Surrogate-model predictions

Calculations on a pair made of the Co interstitial and a Si substitutional on Y in cubic Y₂O₃ in Ia3̄ with estimated HSE06 yield a binding energy (positive if they attract) (Si_Y(+1) + Co_i(+2) → Si_Y–Co_i(+3)) of 0.41 eV.
With surrogate HSE06, we obtain for a pair made of a Sn substitutional on Al and a Ge substitutional on Al in alpha-Al₂O₃ a binding energy (positive if they attract) (Ge_Al(-1) + Sn_Al(-1) → Ge_Al–Sn_Al(-2)) of 0.09 eV.
Calculations on a pair made of a Sr substitutional on Hf and a Lu substitutional on Hf in HfO₂ in Pca2₁ with estimated HSE06 (remark: shallow levels aren't counted) yield a transition level above valence band (+1/0) of 0.58 eV.
With estimated HSE06, we obtain for Cl on S's site next to a vacancy of W in 2H-WS2 in P63/mmc (remark: shallow levels aren't counted) a transition level above valence band (-1/-2) of 0.95 eV.
With surrogate HSE06, we obtain for a pair made of a F substitutional on O and a B substitutional on Zr in HfZrO₄ in Pc (atomically ordered alloy) a binding energy (positive if they attract) (between neutral defects) of 4.92 eV.
With surrogate r2SCAN, we obtain for vacancy-assisted diffusion of substitutional I on C sites in 4H-SiC in P6₃mc (singly positive) a migration barrier of 5.06 eV.
With ML-predicted HSE06, we obtain for a pair made of the Be interstitial and a Ca substitutional on Al in wurtzite AlN a binding energy (positive if they attract) (Ca_Al(-1) + Be_i(+2) → Ca_Al–Be_i(+1)) of 1.87 eV.
With ML-HSE06, we obtain for a pair made of a Na substitutional on Ga and a Fe substitutional on Ga in zinc-blende GaSb in F4̄3m a binding energy (positive if they attract) (Fe_Ga(-1) + Na_Ga(-1) → Fe_Ga–Na_Ga(-2)) of -0.05 eV.
With estimated r2SCAN, we obtain for vacancy-assisted diffusion of substitutional Y on Sn sites in rutile SnO₂ in P4₂/mnm (net charge -5) a migration barrier of 2.74 eV.
Calculations on a pair made of the Cr interstitial and a Br substitutional on N in α-GaN with surrogate HSE06 (remark: shallow levels aren't counted) yield a transition level above valence band (+2/0) of 2.85 eV.
Calculations on B on Zr's site next to Sc on Zr's site in monoclinic ZrO2 in P21/c with ML-estimated HSE06 (remark: shallow levels aren't counted) yield a transition level above valence band (0/-2) of 1.34 eV.
With ML-HSE06, we obtain for a pair made of the Ni interstitial and an As substitutional on Si in zinc-blende SiGe (atomically ordered alloy) a binding energy (positive if they attract) (As_Si(+1) + Ni_i(0) → As_Si–Ni_i(+1)) of 0.01 eV.
Calculations on a pair made of a Re substitutional on Mg and a Na substitutional on Mg in MgO in Fm3̄m with estimated HSE06 yield a binding energy (positive if they attract) (Na_Mg(-1) + Re_Mg(+3) → Na_Mg–Re_Mg(+2)) of 1.24 eV.
With ML-HSE06, we obtain for a pair made of a Zn-on-Ga antisite and a P substitutional on O in InGaZnO₄ in P2/m (atomically ordered alloy) a binding energy (positive if they attract) (P_O(+5) + Zn_Ga(-1) → P_O–Zn_Ga(+4)) of 3.17 eV.
Calculations on a pair made of a Nb substitutional on Si and a Ga substitutional on Si in quartz (SiO₂) in P3₂21 with surrogate HSE06 yield a binding energy (positive if they attract) (Ga_Si(-1) + Nb_Si(0) → Ga_Si–Nb_Si(-1)) of 0.11 eV.
Calculations on vacancy-assisted diffusion of substitutional Hf on Si sites in diamond-cubic Si in Fd3̄m (doubly negative) with ML-predicted HSE06 yield a migration barrier of 2.35 eV.
With ML-estimated HSE06, we obtain for a pair made of the Na interstitial and a Re substitutional on Al in rhombohedral LaAlO₃ a binding energy (positive if they attract) (Fermi level at mid-gap) of -0.14 eV.
With estimated r2SCAN, we obtain for Ca migration by the vacancy mechanism in BN in F-43m (zinc-blende, on B's site, paired with a vacancy of B, charge -4) a migration barrier of 3.43 eV.
Calculations on a pair made of a Sr substitutional on Ca and a Ge substitutional on Ca in fluorite CaF₂ with ML-HSE06 yield a binding energy (positive if they attract) (between neutral defects) of 0.17 eV.
With surrogate r2SCAN, we obtain for Sᵢ diffusion in zircon-type HfSiO₄ in I4₁/amd (net charge 0) a migration barrier of 0.42 eV.
Calculations on a pair made of a Cd substitutional on Si and a C substitutional on Si in beta-Si₃N₄ with surrogate HSE06 yield a binding energy (positive if they attract) (C_Si(0) + Cd_Si(-1) → C_Si–Cd_Si(-1)) of 1.11 eV.
Calculations on a pair made of interstitial O and a Nb substitutional on La in hexagonal La₂O₃ with ML-HSE06 (remark: shallow levels aren't counted) yield a transition level above valence band (+2/0) of 1.77 eV.
With ML-estimated HSE06, we obtain for a pair made of a Re substitutional on In and an O substitutional on P in zinc-blende InP in F4̄3m (remark: shallow levels aren't counted) a transition level below conduction band (+1/0) of 0.25 eV.
Calculations on a pair made of the Fe interstitial and a La substitutional on Ga in β-Ga₂O₃ with ML-HSE06 (remark: shallow levels aren't counted) yield a transition level above valence band (+2/+1) of 2.12 eV.